Surrogate-model predictions

{"formula": "α-quartz SiO2", "case": "As–Zn complex (As_Si–Zn_Si)", "xc": "ML-estimated HSE06 hybrid DFT", "remark": "shallow levels aren't counted", "acceptor ionization energy (0/-1) [eV]": 1.86}
{"formula": "4H-SiC", "case": "In–vacancy complex (In_Si–V_Si)", "xc": "ML-estimated HSE06 hybrid DFT", "remark": "shallow levels aren't counted", "E(-1/-2) - E_VBM [eV]": 1.77}
{"formula": "C", "sg": "No. 227", "case": "Se–C complex (Se_C–C_i)", "xc": "ML-predicted HSE06 hybrid DFT", "complex binding energy (isolated defects minus complex) for (Se_C-C_i)^+1 formed from Se_C^+1 + C_i^0 [eV]": 3.15}
{"formula": "sapphire (Al2O3)", "case": "Ga–N complex (Ga_Al–N_O)", "xc": "ML-HSE06 hybrid DFT", "complex binding energy (isolated defects minus complex) for (Ga_Al-N_O)^+1 formed from Ga_Al^0 + N_O^+1 [eV]": 0.21}
{"formula": "wurtzite GaN", "sg": "No. 186", "case": "C–F complex (C_Ga–F_N)", "xc": "ML-HSE06 hybrid DFT", "complex binding energy (isolated defects minus complex) for neutral pair from neutral constituents [eV]": 2.12}
{"formula": "Ti", "sg": "No. 194", "case": "vacancy-assisted diffusion of substitutional Cl on Ti sites, hcp", "xc": "surrogate r2SCAN meta-GGA", "migration barrier [eV]": 1.17}
{"formula": "diamond cubic Si", "sg": "No. 227", "case": "Cl–Mn complex (Cl_i–Mn_i)", "xc": "ML-HSE06 hybrid DFT", "complex binding energy (isolated defects minus complex) for neutral pair from neutral constituents [eV]": 1.31}
{"formula": "β-Ga2O3", "sg": "No. 12", "case": "N–Se complex (N_O–Se_O)", "xc": "ML-predicted HSE06 hybrid DFT", "complex binding energy (isolated defects minus complex) for (N_O-Se_O)^+1 formed from N_O^+1 + Se_O^0 [eV]": 1.07}